Properties predicted by machine learning for possibly hypothetical materials:

Compound; Symmetry; Method; Pugh's ductility index (B/G)
AlLi₃Rb₂O₄; Ibam, No. 72; ML-r2SCAN meta-GGA; 1.85